Estimated by a model fitted to DFT

3C-silicon carbide, migration of the F$_{\mathrm{Si}}$–V$_{\mathrm{Si}}$ pair, 1- charge state
functional: ML-estimated HSE06
migration barrier: 6.13 eV

A-lanthanum oxide, lithium interstitial neighboring germanium substituting for lanthanum
functional: ML-estimated HSE06
remark: shallow levels aren't counted
(+2/0) charge transition level above the VBM: 3.31 eV

silicon, lithium interstitial neighboring a substitutional bismuth dopant
functional: ML-HSE06
remark: shallow levels aren't counted
(+1/0) charge transition level above the VBM: 0.94 eV

zinc telluride, Hf$_{\mathrm{i}}$ migration, 3+ charge state
functional: ML-estimated r2SCAN
migration barrier: 1.57 eV

β-silicon nitride, yttrium substituting for silicon neighboring calcium substituting for silicon
functional: estimated HSE06
binding energy of the complex for Ca$_{\mathrm{Si}}^{+1}$ + Y$_{\mathrm{Si}}^{0}$ -> (Ca$_{\mathrm{Si}}$-Y$_{\mathrm{Si}}$)$^{+1}$ (isolated defects minus complex): 1 eV

carbon in #227, substitutional tin dopant neighboring a substitutional selenium dopant
functional: estimated HSE06
binding energy of the complex for Se$_{\mathrm{C}}^{+1}$ + Sn$_{\mathrm{C}}^{0}$ -> (Se$_{\mathrm{C}}$-Sn$_{\mathrm{C}}$)$^{+1}$ (isolated defects minus complex): -1.37 eV

HZO in #7, barium substituting for hafnium neighboring arsenic substituting for oxygen, ordered alloy structure
functional: ML-estimated HSE06
binding energy of the complex for E$_F$ at the CBM (isolated defects minus complex): -0.14 eV

gallium nitride, gallium interstitial neighboring a gallium interstitial
functional: ML-estimated HSE06
remark: shallow levels aren't counted
(+1/0) charge transition level above the VBM: 2.83 eV

aluminum nitride, sodium substituting for aluminum neighboring lithium substituting for aluminum
functional: ML-HSE06
remark: shallow levels aren't counted
(+1/0) charge transition level above the VBM: 0.43 eV

2H-WSe2 in P63/mmc, Cl on Se's site next to Cu on W's site
functional: ML-estimated HSE06
binding energy of the complex for E$_F$ at the VBM (isolated defects minus complex): 0.84 eV

bixbyite yttrium oxide, Cu$_{\mathrm{i}}$ migration, 2+ charge state
functional: ML-r2SCAN
migration barrier: 0.87 eV

HfSiO4 in I41/amd, C on Hf's site next to a vacancy of O
functional: estimated HSE06
binding energy of the complex for C$_{\mathrm{Hf}}^{-3}$ + V$_{\mathrm{O}}^{0}$ -> (C$_{\mathrm{Hf}}$-V$_{\mathrm{O}}$)$^{-3}$ (isolated defects minus complex): 1.91 eV

β-gallium oxide, fluorine interstitial neighboring titanium substituting for gallium
functional: ML-estimated HSE06
binding energy of the complex for Ti$_{\mathrm{Ga}}^{0}$ + F$_{\mathrm{i}}^{-1}$ -> (Ti$_{\mathrm{Ga}}$-F$_{\mathrm{i}}$)$^{-1}$ (isolated defects minus complex): 0.32 eV

zinc-blende ZnS, tungsten substituting for zinc neighboring carbon substituting for zinc
functional: ML-HSE06
remark: shallow levels aren't counted
(0/−1) charge transition level above the VBM: 2.74 eV

ordered crystalline IGZO, P$_{\mathrm{i}}$ migration, 1- charge state
functional: ML-estimated r2SCAN
migration barrier: 0.94 eV

cuprite cuprous oxide, Ta$_{\mathrm{i}}$ migration, 3+ charge state
functional: estimated r2SCAN
migration barrier: 0.84 eV

monoclinic zirconia, hydrogen interstitial neighboring sulfur substituting for oxygen
functional: surrogate HSE06
remark: shallow levels aren't counted
(+3/+1) charge transition level above the VBM: 1.79 eV

alpha-alumina, silicon substituting for oxygen neighboring beryllium substituting for aluminum
functional: surrogate HSE06
binding energy of the complex for E$_F$ at the CBM (isolated defects minus complex): -0.31 eV

h-boron nitride in #194, boron interstitial neighboring iodine substituting for nitrogen
functional: ML-predicted HSE06
binding energy of the complex for I$_{\mathrm{N}}^{+2}$ + B$_{\mathrm{i}}^{+1}$ -> (I$_{\mathrm{N}}$-B$_{\mathrm{i}}$)$^{+3}$ (isolated defects minus complex): -1.45 eV

gallium arsenide, silicon substituting for arsenic neighboring aluminum substituting for gallium
functional: surrogate HSE06
binding energy of the complex for E$_F$ at the CBM (isolated defects minus complex): -0.1 eV

orthorhombic nickel monosilicide, migration of the Br$_{\mathrm{Ni}}$–V$_{\mathrm{Ni}}$ pair
functional: ML-estimated r2SCAN
migration barrier: 2.37 eV

ceria (CeO$_2$) in #225, yttrium substituting for cerium neighboring tantalum substituting for cerium
functional: surrogate HSE06
binding energy of the complex for Ta$_{\mathrm{Ce}}^{+1}$ + Y$_{\mathrm{Ce}}^{-1}$ -> (Ta$_{\mathrm{Ce}}$-Y$_{\mathrm{Ce}}$)$^{0}$ (isolated defects minus complex): 0.41 eV

zinc oxide, Re$_{\mathrm{i}}$ migration, 3+ charge state
functional: ML-predicted r2SCAN
migration barrier: 1.27 eV

romarchite (tin monoxide), nitrogen substituting for oxygen neighboring carbon substituting for oxygen
functional: estimated HSE06
binding energy of the complex for neutral pair from neutral constituents (isolated defects minus complex): 0.98 eV